Surrogate-model predictions

Pm-3m NdCd(100) on Pmmn Ag3Sn(001) | surrogate r2SCAN+rVV10 | work of separation 2.2 J/m²
Im-3m Mo(110) on Fm-3m BaF2(111) | surrogate r2SCAN+rVV10 (remark: this method failed a lab check: work of separation) | work of separation 0.7 J/m²
tetragonal PdHg(111) on C15 MgCu2(100) | surrogate r2SCAN+rVV10 | work of separation 2.8 J/m²
cubic LuMg(100) on rhombohedral CaCN2(11-20) | surrogate r2SCAN+rVV10 (remark: this method failed a lab check: work of separation) | work of separation 1.1 J/m²
hexagonal Hf5Ge3(10-10) on rhombohedral NaInS2(10-14) | surrogate r2SCAN+rVV10 (remark: this method failed a lab check: work of separation) | work of separation 2.2 J/m²
NaTl-type LiGa(111) on C49 ZrSi2(021) | surrogate r2SCAN+rVV10 | work of separation 1.2 J/m²
Fm-3m Co2FeAl(111) on Fm-3m CdO(100) | surrogate r2SCAN+rVV10 (remark: this method failed a lab check: work of separation) | work of separation 2.3 J/m²
hexagonal PdTe(10-10) on hexagonal InGaO3(0001) | surrogate r2SCAN+rVV10 (remark: this method failed a lab check: work of separation) | work of separation 0.6 J/m²
MAX-phase V2GaC(10-10) on 2H-AgAlO2(10-10) | surrogate r2SCAN+rVV10 (remark: this method failed a lab check: work of separation) | work of separation 1.6 J/m²
pyroxene-type BiGaO3(100) on hexagonal ZnO(10-10) | surrogate r2SCAN+rVV10 | work of separation 1.7 J/m²
TiSi2(010) (Fddd) on fcc Al(111) | surrogate r2SCAN+rVV10 | work of separation 2.5 J/m²
Fm-3m Ar(110) on Fm-3m SrF2(111) | surrogate r2SCAN+rVV10 | work of separation 0.1 J/m²
Heusler Co2FeSi(111) on cubic GaP(111)B | surrogate r2SCAN+rVV10 (remark: this method failed a lab check: work of separation) | work of separation 3.9 J/m²
Pnna BiTaO4(010) on R-3m RbHoS2(10-14) | surrogate r2SCAN+rVV10 | work of separation 0.5 J/m²
fcc Pb(100) on rhombohedral BaSnF6(11-20) | surrogate r2SCAN+rVV10 (remark: this method failed a lab check: work of separation) | work of separation 0.3 J/m²
hexagonal Ti2AlC(0001) on orthorhombic K2PtS2(011) | surrogate r2SCAN+rVV10 (remark: this method failed a lab check: work of separation) | work of separation 2 J/m²